Approximate values from a learned model:

When an amorphous SiO2–HfO2 dielectric stack incorporating a layer of Tm–V–O with cation fractions of 50% Tm and 50% V is calculated with ML-r2SCAN (remark: a learned potential made the glass; this method failed a lab check; the HfO2 is largely crystalline), the ΔV_th is -0.137 V.
When an amorphous SiO2–HfO2 dielectric stack incorporating a layer of Zr–Sr–O with cation fractions of 75% Zr and 25% Sr is calculated with ML-r2SCAN (remark: a learned potential made the glass; this method failed a lab check; the HfO2 is largely crystalline), the ΔV_th is -0.417 V.
We ran ML-r2SCAN on amorphous SiO2/HfO2 with an oxide layer of 75% Sc and 25% In (remark: a learned potential made the glass; this method failed a lab check; the HfO2 is largely crystalline) and found that its ΔV_th is -0.115 V.
When an amorphous SiO2–HfO2 dielectric stack incorporating a layer of Rb–Ta–O with cation fractions of 75% Rb and 25% Ta is calculated with ML-r2SCAN (remark: a learned potential made the glass; this method failed a lab check; the HfO2 is largely crystalline), the ΔV_th is -1.589 V.
We ran ML-r2SCAN on amorphous SiO2/HfO2 with an oxide layer of 50% Al and 50% Mg, at 10.9×10¹⁴ cations/cm² (remark: a learned potential made the glass; this method failed a lab check; the HfO2 is largely crystalline) and found that its ΔV_th is -0.129 V.
When an amorphous SiO2–HfO2 dielectric stack incorporating a layer of Cs–Hg–O with cation fractions of 50% Cs and 50% Hg is calculated with ML-r2SCAN (remark: a learned potential made the glass; this method failed a lab check; the HfO2 is largely crystalline), the ΔV_th is -1.664 V.
We ran ML-r2SCAN on an amorphous SiO2–HfO2 dielectric stack incorporating a layer of W–Yb–O with cation fractions of 75% W and 25% Yb (remark: a learned potential made the glass; this method failed a lab check; the HfO2 is largely crystalline) and found that its ΔV_th is -0.144 V.
We ran ML-r2SCAN on NbO_x-inserted amorphous SiO2/HfO2 (remark: a learned potential made the glass; this method failed a lab check; the HfO2 is largely crystalline) and found that its ΔV_th is -0.238 V.
We ran ML-r2SCAN on an amorphous SiO2–HfO2 dielectric stack incorporating a layer of Nd–Ta–O with cation fractions of 50% Nd and 50% Ta (remark: a learned potential made the glass; this method failed a lab check; the HfO2 is largely crystalline) and found that its ΔV_th is -0.300 V.
When an amorphous SiO2–HfO2 dielectric stack incorporating a layer of Lu–Hg–O with cation fractions of 75% Lu and 25% Hg is calculated with ML-r2SCAN (remark: a learned potential made the glass; this method failed a lab check; the HfO2 is largely crystalline), the ΔV_th is -0.539 V.
We ran ML-r2SCAN on amorphous SiO2/HfO2 with an oxide layer of 75% Y and 25% Tm (remark: a learned potential made the glass; this method failed a lab check; the HfO2 is largely crystalline) and found that its ΔV_th is -0.350 V.
We ran ML-r2SCAN on amorphous SiO2/HfO2 with an oxide layer of 50% W and 50% Zr (remark: a learned potential made the glass; this method failed a lab check; the HfO2 is largely crystalline) and found that its ΔV_th is -0.150 V.